Estimated by a model fitted to DFT

surrogate HSE06 hybrid DFT run on α-Al2O3, complex formed by lanthanum substituting for aluminum and tellurium substituting for oxygen (La_Al–Te_O) finished: E_bind (isolated defects minus complex) for (La_Al-Te_O)^0 formed from La_Al^0 + Te_O^0 = 0.57 eV
ML-estimated HSE06 hybrid DFT run on monoclinic HfO2 [P21/c], complex formed by niobium substituting for hafnium and tantalum substituting for hafnium (Nb_Hf–Ta_Hf) finished: E_bind (isolated defects minus complex) for (Nb_Hf-Ta_Hf)^2- formed from Nb_Hf^- + Ta_Hf^- = -0.07 eV
ML-estimated r2SCAN meta-GGA run on 4H-SiC [P63mc], titanium–vacancy pair moving on the silicon sublattice, +1 charge state finished: migration barrier = 5.26 eV
surrogate HSE06 hybrid DFT run on β-Ga2O3, complex formed by lithium substituting for gallium and yttrium substituting for gallium (Li_Ga–Y_Ga) finished: E_bind (isolated defects minus complex) for neutral defects = 0.57 eV